These calculated values have been blurred a little, so none is exact

## bulk 2H-WSe2, O on Se's site next to O on Se's site
approximate HSE06 results
complex binding energy, O_Se(0) + O_Se(0) → O_Se–O_Se(0): 0.01 eV

## wurtzite GaN, lithium on the gallium site beside calcium in place of one gallium atom
approximate HSE06 results
remark: the host may rearrange around Ca_Ga–Li_Ga(0)
binding energy (attraction positive) for Ca_Ga(0) + Li_Ga(0) → Ca_Ga–Li_Ga(0): 1.53 eV

## zircon-type HfSiO4, empty O lattice site and an empty O lattice site on neighbouring sites
approximate HSE06 results
Fermi-level-dependent binding energy at the valence band's top: 0.88 eV

## monoclinic HfO2, Lu_Hf-S_O complex
approximate HSE06 results
remark: Lu_Hf–S_O(+7) may not be converged; S_O(+8) may not be converged; a level of Lu_Hf–S_O may be missing
binding energy evaluated at the host's own trapped hole's level: 1.19 eV

## β-Ga2O3, complex of Hf at a Ga site and substitutional Li on the Ga sublattice
approximate HSE06 results
association energy for Hf_Ga(+1) + Li_Ga(0) → Hf_Ga–Li_Ga(+1): 0.43 eV

## bulk 2H-WS2, vacancy on the S site next to a missing S atom
approximate HSE06 results
pair binding energy (v_S(0) + v_S(0) → v_S–v_S(0)): 0.14 eV

## Hf0.5Zr0.5O2 in hafnia's polar orthorhombic form, with Hf and Zr in alternate (001) planes, complex of Y replacing a Hf atom and an Y_Zr substitution
approximate HSE06 results
binding energy evaluated at mid-gap: -0.12 eV

## 4H-SiC, substitutional Ti on the Si sublattice paired with interstitial F
approximate HSE06 results
binding energy evaluated at the valence band's top: 1.45 eV